# Values estimated by a neural network (not simulated directly)

With ML-r2SCAN, we obtain for MgReIr2 (P4/mmm) a spectral reflectance R(λ) at 633 nm of 60.1 %.